Surrogate-model predictions

crystal, theory, separation work [J m-2]
ScPt (111) (Pm-3m) with a Pt2Si (100) (I4/mmm) overlayer, ML-predicted r²SCAN+rVV10, 3.2
F-43m ZnS(110) on Im-3 IrSb3(110), ML-predicted r²SCAN+rVV10, 0.7